Estimates, from a fitted model

# ML-estimated Debye temperature [kelvin]
Co₄Ga₄Eu₃ | 250
HoGe2Co10 | 370
Ba2LuIrO6 | 390
DyGePd | 280
Hf₃Cr₆TeSn₃ | 310
Fe₃GeB | 460
Mn3RhSi | 470
Pr2IC | 220
LaBiSTeO | 200
Fe₆Mg₆C | 410
SnCaCe | 210
Sc6Tl6Rh9Se14 | 200
Pb2Mn3Te6O18 | 260
Al₃Ir₄B₂ | 350
Al₁₈Nb₂P₃ | 470
Sm2Ge2Se5 | 230
Ga₀.₉₇Al₀.₀₃Te | 180
Ag₂VSb₂P₄ | 270
SnCo3Si | 420
Ni₅BaP₃ | 370
Cu0.9Rh0.1Sb2 | 240
KTiSb | 210
Pd₄Co₃ | 350
Re₃Al₂Mn₃GeO₁₇ | 450
SrAlSi3 | 400
CrTbB₄ | 820
SrAs₂Pt₅ | 210
SnHo2O4 | 320
Ba0.42Ni4Sb2Sn10 | 250
Ni₇V₃ | 480
tetragonal TbSnBi (No. 139) | 190
Ag₃N₇Si₃Sr₃ | 400